Surrogate-model predictions for known or invented materials (not simulated directly).

ML-r²SCAN run on CaCu₂Au₁₀ intermetallic (#69) finished: quasi-static Q_LSPR (−ε1/ε2) at 633 nm = 1.14
ML-r²SCAN run on Pd₃In₈Ga intermetallic (#166) finished: quasi-static Q_LSPR (−ε1/ε2) at 633 nm = 0.77
ML-r²SCAN run on Ca₈Ni₇B₈Ir₂PtRh₁₄ (#123) finished: quasi-static Q_LSPR (−ε1/ε2) at 633 nm = 0.17
ML-r²SCAN run on OAg₄Pd (#216) finished: quasi-static Q_LSPR (−ε1/ε2) at 633 nm = 0.11